formula; symmetry; method; shear modulus [GPa]
Ca4HgSe5; R3m, No. 160; ML-r2SCAN+rVV10; 7
Sr2Y18Sb5As6Se9; Cm, No. 8; ML-r2SCAN+rVV10; 46
AsO(PO4); P4/n, No. 85; ML-r²SCAN; 70
BaTiH4; P-43m, No. 215; ML-r²SCAN; 31
BaLa2Zr2Se2O6; I4/mmm, No. 139; ML-r²SCAN; 56
SrCaIn3Cu14Sn2; C2, No. 5; ML-r²SCAN; 44
PdRh2; I4/mmm, No. 139; ML-r²SCAN; 110
Ni11ReCu6Te12; Cm, No. 8; ML-r2SCAN+rVV10; 33